All values below are estimates from a machine-learned model of what the named method would give, not calculations or measurements. Some random noise has been added.

[surrogate r2SCAN+rVV10] The film-substrate work of separation (including relaxation, with the impurity remaining on the surface where it is more stable) for Pd(111) on Al-ended LiAlO2(101) (γ-LiAlO2 structure) with 12.0 atoms/nm² of O trapped beneath the film (remark: this method failed a lab check: a work of adhesion's change between two substrates) is 0.9 J/m².
The surrogate HSE06 functional places the binding energy (energy released when two neutral defects form a neutral pair) for Fe at an interstitial site in the first coordination shell of Ag substituting for Si in Si (Fd-3m) at 1.89 eV.
Method: surrogate r2SCAN+rVV10; property: relaxed separation energy per unit area; structure: the Ga(010)-on-TaB(111) (CrB structure) interface carrying Cr at 1.25 monolayer coverage (remark: this method has passed no lab check, and failed one on pairs that react); value: 4.19 J/m².
The relaxed adhesion energy (work per area to split the interface, minimized over which surface keeps the impurity) that surrogate r2SCAN assigns to Al3Sc(111) on rutile-type MgF2(110) with a sheet density of 1.1e15 S atoms per cm² where the two meet (remark: not checked against measurements) is about 0.14 J/m2.
